This document contains no calculations or measurements, only machine-learned estimates of what each named method would give. Some random noise has been added.

ML-HSE06 puts the pairwise binding energy for the Zn vacancy immediately neighbouring substitutional Fe on the In site in InGaZnO4 (P2/m) (remark: all defects neutral) at 1.0 eV.
The ML-HSE06 data give the association energy (energy released on pairing, with all species neutral) for an interstitial Pt atom in the first coordination shell of a single vanadium interstitial in 3C-SiC as 2.7 eV.
We report the ML-HSE06 pairwise binding energy for the B vacancy as a nearest neighbour of an interstitial Ru atom in bulk hexagonal BN (remark: all defects neutral) as 8.0 eV.
With the ML-HSE06 functional, the binding energy (drop in energy from two distant neutral defects to one neutral pair) for a complex of an extra W atom between lattice sites and P occupying one O site at nearest-neighbour separation in bixbyite In2O3 works out to about 1.91 eV.
ML-HSE06 | a defect pair in monolayer MoTe2 with a single Mo adatom next to the V_Te defect | pairing energy (isolated neutral defects minus neutral pair, positive if bound) | 1.45 eV
For ZnS containing the Nb_Zn substitutional defect and the S monovacancy as nearest neighbours, the neutral-pair binding energy expected from ML-HSE06 is about 1.4 eV.
If ML-HSE06 is used for a defect pair in Si2N2O with vanadium substituting for N next to P occupying one N site, the resulting pair binding energy (energy of the isolated neutral defects minus that of the neutral pair) is about 1.2 eV.
The binding energy (cost of moving the two defects far apart, all species neutral) obtained with ML-HSE06 for one Mg atom in place of a host Zn atom in the first coordination shell of one Ni atom in an interstitial position in ZnSe is 0.9 eV.
For the nearest-neighbour pair of one S atom in an interstitial position and the Nb interstitial in rutile GeO2, the pair binding energy (neutral charge states, negative if unbound) at the ML-HSE06 level of theory is about 2.94 eV.
Note on the Si_N substitutional defect and La on the Al sublattice on neighbouring sites in AlN (P63mc): defect-pair binding energy (all species neutral, positive for attraction) with ML-HSE06 is about 1.6 eV.
ML-HSE06 pair binding strength (energy by which the neutral pair lies below its separate neutral constituents) for the first-neighbour pair formed by C on the O sublattice and the Fe interstitial in bixbyite Sc2O3: 4.39 eV.
The table lists the ML-HSE06 neutral-state binding energy for vanadium occupying one In site and substitutional Si on the In site in adjacent positions in the In2O3 lattice as about -0.07 eV.
